Surrogate-model predictions

crystal & method & remark & work of separation [J/m²] \\
\hline
orthorhombic NiSi(111) on a rhombohedral RbHoSe2(10-14) substrate & ML-predicted r2SCAN+rVV10 & this method failed a lab check: work of separation & 1.07 \\
hexagonal MoS2(0001) on a stannite-type Cu2CdGeTe4(103) substrate & ML-predicted r2SCAN+rVV10 & - & 0.26 \\
tetragonal MnIr(112) on a MAX-phase Ti2GaN(0001) substrate & ML-predicted r2SCAN+rVV10 & - & 4.79 \\
tetragonal Ti4O5(100) on a tetragonal LaOF(001) substrate & ML-predicted r2SCAN+rVV10 & this method failed a lab check: work of separation & 1.55 \\
cubic La(100) on a tetragonal Hf2Ge(101) substrate & ML-predicted r2SCAN+rVV10 & - & 2.34 \\
I4/mmm TiGa3(112) on P63mc GaN(11-20) & ML-predicted r2SCAN+rVV10 & this method failed a lab check: work of separation & 2.39 \\
orthorhombic Hf3AlN(010) on a cubic GaN(110) substrate & ML-predicted r2SCAN+rVV10 & this method failed a lab check: work of separation & 3.94 \\
Sr(001)/quartz-structured GeO2(0001) stack & ML-predicted r2SCAN+rVV10 & this method failed a lab check: a work of adhesion's change between two substrates & 2.34 \\
chalcopyrite MgGeP2(110) on a monoclinic Cu2GeSe3(010) substrate & ML-predicted r2SCAN+rVV10 & - & 1.56 \\
Na(110)/Mg-terminated MgB2(0001) stack & ML-predicted r2SCAN+rVV10 & this method has passed no lab check, and failed one on pairs that react & 0.8 \\
Ga(010)/tetragonal zirconia-structured HfO2(001) stack & ML-predicted r2SCAN+rVV10 & this method failed a lab check: a work of adhesion's change between two substrates & 0.9 \\
cubic MgAg(100) on a monoclinic MoO2(010) substrate & ML-predicted r2SCAN+rVV10 & - & 1.98 \\